These calculated values have been blurred a little, so none is exact.

Approximate r2SCAN+rVV10 with HSE06 band edges hole barrier for the L12 ScRh₃(100)/tetragonal PrSF(001) interface (remark: this method failed a lab check: a barrier's change between two metals on one substrate; 4f levels left out): about 1.6 eV.
Approximate HSE06 predicts the metastable transition level below conduction band (-3/-4) for Hf vacancy in HfZrO4 (Pc, an ordered alloy) (remark: v_Hf can rearrange into a lower defect) to be 4.12 eV.
For a system consisting of AlP(110) covered by CoSi₂ (remark: this method failed a lab check: a barrier's change between two contacts on one III–V crystal; this method failed a lab check: a barrier's change between two nitrides or other such compounds on Si or Ge), the approximate r2SCAN with HSE06 band edges hole barrier is 1.70 eV.
Going by approximate HSE06, the metastable transition level below conduction band (-2/-3) for Al on Hf's site next to Ta on Hf's site in HfZrO4 (Pc, an ordered alloy) should be about 0.2 eV.
We report the approximate HSE06 migration barrier (within the (0 0 1) plane) for Ni migration by the interstitial mechanism in AlN (P63mc, wurtzite, charge +2, unpaired electrons: 2) as about 1.99 eV.
Entry for a Si atom occupying an Al lattice site next to a Sc atom occupying an Al lattice site in AlN (aluminum nitride): approximate HSE06 binding energy (positive if they attract) (between neutral defects) = 0.50 eV.
For reference, the approximate r2SCAN transition level above valence band (+2/+1) for the N self-interstitial next to a Si atom occupying a Ga lattice site in GaN (gallium nitride) is 0.3 eV.
Question: For a bilayer with HfS₂ on top of GeBi₂Te₄ (remark: this method failed a lab check: barrier for holes), what is the hole barrier from the lower sheet into the upper in approximate r2SCAN+rVV10 with HSE06 band edges? Answer: about 0.8 eV.
When a Si atom occupying a Ga lattice site next to an Al atom occupying a Ga lattice site in GaN (gallium nitride) is treated with approximate r2SCAN, the lowest energy found relative to the nearest pair (charge +1, 4.5 Å apart) is about -0.1 eV.
Approximate PBE0 predicts the transition level above valence band (0/-1) for H in an interstitial position next to a Si vacancy in β-silicon nitride (remark: the host may rearrange around v_Si–H_i(0); the host may rearrange around v_Si–H_i(-1)) to be 1.9 eV.
Result for a Sr atom occupying a Hf lattice site next to a N atom occupying an O lattice site in ordered Hf₀.₅Zr₀.₅O₂ (Pc, #7, ordered alloy), approximate r2SCAN level, lowest energy found relative to the nearest pair (charge -3, 4.19 Å apart): -0.4 eV.
